Learned estimates of DFT results for possibly hypothetical materials (not simulated directly):

## BiY31O48 [R3]
ML-r2SCANh results
volume: 14.4 Å³/atom

## Ir6Mo2Cr [Fmmm]
ML-DFT-r2SCAN results
volume: 14.3 Å³/atom

## Sc2Pd2Si [C2/c]
ML-DFT-r2SCAN results
volume: 17.3 Å³/atom

## RbCaBr2Cl [Cmcm]
ML-r2SCAN+rVV10 results
volume: 32.2 Å³/atom